Learned estimates of DFT results for real and hypothetical materials (not calculations).

ML-r²SCAN run on orthorhombic Mo₂Pt in Fddd, (111) face finished: work function Φ = 4.3 eV